Ag3VCl2F6 [C2/m], (20-1) surface by ML-r2SCAN => E_surf 0.17 J/m²
orthorhombic TiIn (001) surface [Pmmm] by ML-PBEsol => E_surf 1.47 J/m²
orthorhombic Sc2(HPO3)3 (101) surface [Pnma] by ML-r2SCAN => E_surf 0.44 J/m²
In4Cu2Se3S3Cl2 [P213], (210) surface by ML-r2SCAN => E_surf 0.33 J/m²
tetragonal NbAc2Sb2 (112) surface [I4/mmm] by ML-r2SCAN+rVV10 => E_surf 0.93 J/m²
orthorhombic NiPd6In5 (141) surface [Immm] by ML-r2SCAN => E_surf 1.13 J/m²
Rb4MnCl6 [R-3c], (12-32) surface by ML-r2SCAN+U+rVV10 => E_surf 0.31 J/m²
monoclinic Ca5Pt7 (11-2) surface [Cm] by ML-r2SCAN => E_surf 1.12 J/m²
tetragonal Ga4GeAs2S (102) surface [I-42m] by ML-r2SCAN+rVV10 => E_surf 0.82 J/m²
hexagonal MgAuSb (10-10) surface [P6_3mc] by ML-r2SCAN => E_surf 0.56 J/m²
tetragonal MgIn4Si4Au2Pb4Sn (110) surface [I-4] by ML-r2SCAN+rVV10 => E_surf 0.69 J/m²
orthorhombic RuPt3O8 (211) surface [Immm] by ML-r2SCAN => E_surf 1.57 J/m²